melt-quenched amorphous As₂₃Ge₄₀Se₈Te₂₉ by an ML model of a learned potential -> density 5.08 g/cm³
K₃AsO₃ (space group P2₁3, no. 198) by ML-HSE -> predicted band gap 5.01 eV